These calculated values have been blurred a little, so none is exact

Q: What does approximate DFT (r2SCAN) give for Si diffusing interstitially in zinc-blende gallium arsenide (neutral)?
A: The 3D migration barrier is 0.49 eV.

Task: estimate the approximate hybrid DFT (HSE06) result for C diffusing interstitially in hexagonal lanthana (-2 charge state).
Answer: migration barrier within the (0 0 1) plane 1.54 eV

Q: What does approximate hybrid DFT (HSE06) give for Al on Hf's site next to Ba on Hf's site in monoclinic HfO2 in P21/c (remark: the host may rearrange around Al_Hf–Ba_Hf(0); the host may rearrange around Al_Hf–Ba_Hf(-1))?
A: The trap level Et − Ev (0/-1) is 0.53 eV.

Q: What does approximate hybrid DFT (HSE06) give for Au on Si's site next to interstitial Mn in diamond cubic Si in Fd-3m?
A: The pairing energy (positive means attraction) for EF at midgap is 1.51 eV.

Q: What does approximate hybrid DFT (HSE06) give for a P–Hf defect pair (P_Si–Hf_Si) in β-silicon nitride?
A: The trap level Et − Ev (+1/-1) is 3.79 eV.

Task: estimate the approximate hybrid DFT (HSE06) result for an O–C defect pair (O_N–C_B) in c-boron nitride.
Answer: trap depth Ec − Et (0/-1) 0.29 eV

Task: estimate the approximate hybrid DFT (HSE06) result for a Zr–C defect pair (Zr_Al–C_Al) in alpha-aluminum oxide (remark: C_Al–Zr_Al(-2) has rearranged away from the named sites; the host may rearrange around C_Al–Zr_Al(-2); C_Al–Zr_Al(-3) has rearranged away from the named sites; the host may rearrange around C_Al–Zr_Al(-3)).
Answer: trap depth Ec − Et (-2/-3) 1.79 eV

Task: estimate the approximate hybrid DFT (HSE06) result for a W–F defect pair (W_Mo–F_S) in 2H-molybdenum disulphide.
Answer: pairing energy (positive means attraction) for F_S (q = 0) + W_Mo (q = 0) ⇌ (F_S–W_Mo) (q = 0) -0.54 eV

Task: estimate the approximate DFT (r2SCAN) result for H diffusing interstitially in wurtzite aluminum nitride (+1 charge state).
Answer: migration barrier within the (0 0 1) plane 0.94 eV

Task: estimate the approximate hybrid DFT (HSE06) result for a N–C defect pair (N_O–C_O) in low quartz (silica) (remark: C_O–N_O(+3) may not be converged; the host may rearrange around C_O–N_O(+3)).
Answer: trap level Et − Ev (+3/+1) 1.42 eV

Q: What does approximate hybrid DFT (HSE06) give for a vacancy–As defect pair (V_N–As_N) in wurtzite gallium nitride in P6_3mc?
A: The pairing energy (positive means attraction) for As_N (q = 0) + V_N (q = 0) ⇌ (As_N–V_N) (q = 0) is 0.56 eV.

Q: What does approximate hybrid DFT (HSE06) give for a P–As defect pair (P_Si–As_Si) in 4H-silicon carbide?
A: The pairing energy (positive means attraction) for neutral defects is -0.13 eV.

Q: What does approximate hybrid DFT (HSE06) give for a vacancy–Hf defect pair (V_O–Hf_In) in IGZO in P2/m (alloy in an ordered configuration)?
A: The pairing energy (positive means attraction) for EF at midgap is -0.46 eV.

Task: estimate the approximate hybrid DFT (HSE06) result for a Ca–Al defect pair (Ca_Zr–Al_Zr) in monoclinic zirconium dioxide in P2_1/c.
Answer: pairing energy (positive means attraction) for EF at midgap 0.23 eV

Task: estimate the approximate hybrid DFT (HSE06) result for a N–Al defect pair (N_O–Al_Ti) in anatase titanium dioxide.
Answer: pairing energy (positive means attraction) for EF at the CBM -0.51 eV

Task: estimate the approximate hybrid DFT (HSE06) result for interstitial H next to interstitial O in HfZrO4 in Pc (an ordered alloy).
Answer: pairing energy (positive means attraction) for neutral defects 2.41 eV

Q: What does approximate hybrid DFT (HSE06) give for a Si vacancy (V_Si) in disilicon dinitride oxide in Cmc2_1 (remark: the host may rearrange around v_Si(-2); v_Si can rearrange into a lower defect)?
A: The trap level Et − Ev (0/-2) is 2.63 eV.

Q: What does approximate hybrid DFT (HSE06) give for a C–Mg defect pair (C_i–Mg_C) in carbon in Fd-3m (remark: Mg_C–C_i(+1) has rearranged away from the named sites)?
A: The pairing energy (positive means attraction) for Mg_C (q = +1) + C_i (q = 0) ⇌ (Mg_C–C_i) (q = +1) is 6.9 eV.

Task: estimate the approximate hybrid DFT (HSE06) result for an In vacancy (V_In) in CuAu-I ordered In0.5Ga0.5As in P-4m2 (alloy in an ordered configuration) (remark: v_In can rearrange into a lower defect).
Answer: trap level Et − Ev (0/-1) 0.24 eV

Q: What does approximate hybrid DFT (HSE06) give for a N–Al defect pair (N_O–Al_Sn) in rutile tin dioxide in P4_2/mnm (remark: Al_Sn–N_O(+3) has rearranged away from the named sites)?
A: The trap level Et − Ev (+3/-1) is 1.35 eV.

Task: estimate the approximate hybrid DFT (HSE06) result for Mg on Zn's site next to a vacancy of Zn in wurtzite ZnO in P63mc.
Answer: trap level Et − Ev (0/-1) 0.97 eV

Q: What does approximate hybrid DFT (HSE06) give for a Ca–Be defect pair (Ca_Ga–Be_Ga) in monoclinic gallium(III) oxide (remark: the host may rearrange around Be_Ga–Ca_Ga(+1))?
A: The pairing energy (positive means attraction) for Be_Ga (q = +1) + Ca_Ga (q = 0) ⇌ (Be_Ga–Ca_Ga) (q = +1) is 1.49 eV.

Task: estimate the approximate hybrid DFT (HSE06) result for a vacancy–Sb defect pair (V_Ge–Sb_Ge) in tetragonal germania (remark: the host may rearrange around Sb_Ge–v_Ge(0); v_Ge(0) can rearrange into a lower defect; the host may rearrange around v_Ge(0); v_Ge can rearrange into a lower defect).
Answer: pairing energy (positive means attraction) for neutral defects 3.38 eV